Properties predicted by machine learning for materials that may not exist:

## Au (P6/mmm), dilute Si solute
ML-r²SCAN results
dissolution energy from the elemental solute: 0.9 eV